Values estimated by a neural network for real and hypothetical materials (not calculations):

ML-r²SCAN gives Nb4V6PtAu (P-3m1) a reflectance (650 nm) of 63 %.
ML-r²SCAN predicts that Zn4GaCu4 (I4/mmm) has a reflectance (650 nm) of 74 %.
ML-r²SCAN gives Hf5PS5 (C2/m) a reflectance (650 nm) of 49 %.
ML-r²SCAN gives Al12Ni2Pd9 (Cmmm) a reflectance (650 nm) of 58 %.
ML-r²SCAN gives YIr3Ag2 (P6/mmm) a reflectance (650 nm) of 65 %.
ML-r²SCAN predicts that Nb3W2Si3 (Pmma) has a reflectance (650 nm) of 56 %.
ML-r²SCAN predicts that LaPd4Ge2 (P4_2/mnm) has a reflectance (650 nm) of 59 %.
ML-r²SCAN+rVV10 gives La5NiS4 (I4/mmm) a reflectance (650 nm) of 40 %.
ML-r²SCAN predicts that Sc6B2CTe3 (C2/m) has a reflectance (650 nm) of 38 %.
ML-r²SCAN predicts that Ru3PtSn4 (R-3m) has a reflectance (650 nm) of 49 %.
ML-r²SCAN predicts that ScV3C4 (Cmmm) has a reflectance (650 nm) of 48 %.
ML-r²SCAN predicts that Mg2Pt5B2P (P1) has a reflectance (650 nm) of 51 %.
ML-r²SCAN predicts that NbPd4Ge (C2/m) has a reflectance (650 nm) of 55 %.
ML-r²SCAN gives Hf2Ni2Tc2InAl (P-4m2) a reflectance (650 nm) of 49 %.
ML-r²SCAN gives Mo5Al6 (Cmmm) a reflectance (650 nm) of 53 %.
ML-r²SCAN predicts that In4AgGe (Pmmm) has a reflectance (650 nm) of 82 %.
ML-r²SCAN gives Mg2Ag7Al2 (Imm2) a reflectance (650 nm) of 72 %.
ML-r²SCAN predicts that Y9Hf3Ru3Rh2 (I-4) has a reflectance (650 nm) of 53 %.
ML-r²SCAN gives BaB2Ge (P4/nmm) a reflectance (650 nm) of 42 %.
ML-r²SCAN predicts that Er3Ga12Fe18Re3Si2 (R-3m) has a reflectance (650 nm) of 55 %.
ML-r²SCAN gives SrPa2Ag3 (Cmcm) a reflectance (650 nm) of 59 %.
ML-r²SCAN predicts that Mg3Au4Sb (R-3m) has a reflectance (650 nm) of 75 %.
ML-r²SCAN+rVV10 gives Ba2RhGa (R3m) a reflectance (650 nm) of 49 %.
ML-r²SCAN gives Be6Nb4In2Co9GeP7 (P-3m1) a reflectance (650 nm) of 50 %.